# Machine-learning estimates for materials that may not exist

Compound; Space group; Theory; low-frequency dielectric constant
Mn7SiO16; Cmmm; ML-DFT-PBEsol; 24
CrF₆MgO₂Pd; P4mm; ML-DFT (r2SCAN); 7
LaO₄V; C2; ML-DFT (r2SCAN); 14
Al₃NbO₁₈Sr₆Ta₂; P2₁; ML-DFT (r2SCAN); 31
O₄Ra₂Sn; I4/mmm; ML-r2SCANh; 17
Ni₃O₈PtTa₂; I4₁/a; ML-r2SCAN+U, with HSE06's ε∞; 18
HgNa₄Te₂; P4/mmm; ML-r2SCAN and HSE06; 11
AgCd₂IO₈Si; P3; ML-DFT (r2SCAN); 11
S₄SeSi₄Te₃; Pna2₁; ML-DFT (r2SCAN); 6.4
As₂Fe₃Na₃O₁₁; Pbca; ML-r2SCAN+U and HSE06; 10
GaRhTiV; F4̄3m; ML-DFT (r2SCAN); 42
AlSbSeZn; R3m; ML-r2SCAN and r2SCAN+rVV10; 11
Ca3ZnTe4; Cmmm; ML-r2SCAN and r2SCAN+rVV10; 21
AsCrF₁₈Sb₃; R3̄m; ML-r2SCAN+U+rVV10 and HSE06; 4.7
C₄H₁₂AcNaO₁₂Sr; P1; ML-r2SCAN and r2SCAN+rVV10; 6.0
Ir₄La₇Mg₂O₂₁; P2₁/m; ML-r2SCAN and HSE06; 23
CsBO2; R-3c; ML-DFT (r2SCAN); 6.5
As₄BaCaSr₂; C2; ML-r2SCAN and r2SCAN+rVV10; 15
CaCuF4; I4/mcm; ML-PBEsol+U; 7
AgMg2AlSe4; Pmn21; ML-r2SCANh; 7
CrRb₃Sc₂Te₆; C2/m; ML-DFT (r2SCAN); 14
BaO₆SnW; P3̄1c; ML-DFT (r2SCAN); 16
Ba₈Ni₈O₂₁; Pm; ML-r2SCAN+U, with HSE06's ε∞; 16
Fe₈O₁₈Ti₂Zr; P1; ML-r2SCAN+U and HSE06; 26
CrBi2N4; I-4; ML-hybrid DFT (HSE06); 43
AlB₂BaGaO₇; P1̄; ML-DFT (r2SCAN); 8
Li2HfO3; C2/c; ML-DFT (r2SCAN); 29
MgBeSe2; Cmcm; ML-DFT (r2SCAN); 9
BaO₈V₂Zr; P3̄m1; ML-DFT (r2SCAN); 18
CoNi₃O₄; R3̄m; ML-DFT (r2SCAN); 13
GaNdO₄Sr; I4mm; ML-DFT (r2SCAN); 24
FOSc; R3̄m; ML-DFT (r2SCAN); 15